# Machine-learning estimates for possibly hypothetical materials (not calculations)

Calculations on I4/mmm VNi3(001) on P63/m Ca5P3O12F(0001) with ML-r2SCAN+rVV10 with HSE06 band edges (remark: this method failed a lab check) yield an electron Schottky barrier of 2.84 eV.